Y$_{0.5}$Bi$_{0.5}$ScO$_3$/LaScO$_3$ on LaAl$_{0.25}$Sc$_{0.75}$O$_3$(001) by an ML model of a dielectric-dependent hybrid+SOC (remark: this method failed a lab check) => hole barrier from the first layer into the second 0.90 eV
PbZrO$_3$/BaHf$_{0.75}$Sn$_{0.25}$O$_3$ on BaHf$_{0.25}$Ti$_{0.75}$O$_3$(001) by an ML model of a dielectric-dependent hybrid+SOC (remark: this method failed a lab check) => hole barrier from the first layer into the second 1.26 eV
PbTiO3/SrGeO3 on KTaO3(001) by an ML model of a dielectric-dependent hybrid+SOC (remark: this method failed a lab check) => hole barrier from the first layer into the second 0.97 eV
SrHf0.5Sn0.5O3/PbZrO3 on SrZrO3(001) by an ML model of a dielectric-dependent hybrid+SOC (remark: this method failed a lab check) => hole barrier from the first layer into the second -1.42 eV
PbZr$_{0.5}$Ti$_{0.5}$O$_3$/SrTi$_{0.25}$Ge$_{0.75}$O$_3$ on SrSnO$_3$(001) by an ML model of a dielectric-dependent hybrid+SOC (remark: this method failed a lab check) => hole barrier from the first layer into the second 0.70 eV
SrSnO$_3$/Ba$_{0.5}$Sr$_{0.5}$HfO$_3$ on LaScO$_3$(001) by an ML model of a dielectric-dependent hybrid+SOC (remark: this method failed a lab check) => hole barrier from the first layer into the second -0.15 eV
β-Al0.5In0.5GaO3/β-Al1.25In0.5Ga0.25O3 on β-AlGaO3(010) by an ML model of a dielectric-dependent hybrid+SOC (remark: this method failed a lab check) => hole barrier from the first layer into the second 0.38 eV
KNbO3/SrZr0.5Sn0.5O3 on SrSnO3(001) by an ML model of a dielectric-dependent hybrid+SOC (remark: this method failed a lab check) => hole barrier from the first layer into the second 0.81 eV
interface of KTaO3 with BiAlxY1−xO3 (x = 0.5) on a (001) GdScO3 substrate by an ML model of a dielectric-dependent hybrid+SOC (remark: this method failed a lab check) => hole barrier from the first layer into the second -0.61 eV
NaTaO$_3$/Ba$_{0.5}$Sr$_{0.5}$HfO$_3$ on Ba$_{0.5}$Pb$_{0.5}$TiO$_3$(001) by an ML model of a dielectric-dependent hybrid+SOC (remark: this method failed a lab check) => hole barrier from the first layer into the second 0.21 eV
β-Al$_{0.5}$In$_{0.5}$GaO$_3$/β-(Al$_{0.25}$Ga$_{0.75}$)$_2$O$_3$ on β-Ga$_2$O$_3$(001) by an ML model of a dielectric-dependent hybrid+SOC (remark: this method failed a lab check) => hole barrier from the first layer into the second 0.20 eV
Ba$_{0.5}$Ca$_{0.5}$TiO$_3$/SrHfO$_3$ on PbSnO$_3$(001) by an ML model of a dielectric-dependent hybrid+SOC (remark: this method failed a lab check) => hole barrier from the first layer into the second 0.83 eV
β-(Al$_{0.75}$In$_{0.25}$)$_2$O$_3$/β-Al$_{0.75}$In$_{0.25}$GaO$_3$ on β-Ga$_2$O$_3$($\bar{2}$01) by an ML model of a dielectric-dependent hybrid+SOC (remark: this method failed a lab check) => hole barrier from the first layer into the second -0.10 eV
β-Ga$_2$O$_3$/β-Al$_{0.75}$In$_{0.5}$Ga$_{0.75}$O$_3$ on β-AlGaO$_3$(001) by an ML model of a dielectric-dependent hybrid+SOC (remark: this method failed a lab check) => hole barrier from the first layer into the second -0.21 eV
β-AlGaO3/β-AlIn0.5Ga0.5O3 on β-Al0.75Ga1.25O3(010) by an ML model of a dielectric-dependent hybrid+SOC (remark: this method failed a lab check) => hole barrier from the first layer into the second -0.02 eV
β-(Al$_{0.25}$Ga$_{0.75}$)$_2$O$_3$/β-AlIn$_{0.5}$Ga$_{0.5}$O$_3$ on β-Al$_{1.25}$In$_{0.25}$Ga$_{0.5}$O$_3$($\bar{2}$01) by an ML model of a dielectric-dependent hybrid+SOC (remark: this method failed a lab check) => hole barrier from the first layer into the second -0.31 eV